Estimates, from a fitted model

compound | ML-estimated formation enthalpy [eV per atom]
NdSeCl: -2.39
La5Ru2: -0.27
Mg24Tb5: -0.06
Mg24Mn5: 0.04
Rb2KYCl6: -2.45
Ho0.04Ti0.96Mo1.5: -0.11
Tb2GeCl2: -1.88
PdRu2Fe: 0.02